Machine-learning estimates, not calculations

| crystal | space group | system | method | migration barrier [eV] |
|---|---|---|---|---|
| GeO₂ | P4₂/mnm | Inᵢ migration, rutile, triply positive | estimated HSE06 | 0.64 |